Output of a DFT surrogate (not calculations).

AgZn2Al [R-3m] | ML-r2SCAN | heat of formation 0.0 eV per atom
AlTaO4 [P3121] | ML-r2SCAN | compression modulus 13 GPa
HfCoSi3 [Cmmm] | ML-r2SCAN | intrinsic resistivity at 300 K 31 uOhm cm
HfAu2Zn [Pnnm] | ML-r2SCAN | estimated energy gap 0.0 eV